# ML estimates for known or invented materials (not simulated directly)

According to ML-r2SCAN+rVV10, tetragonal Ag2InGaSe4 (I-4) has an enthalpy of formation of -0.50 eV per atom.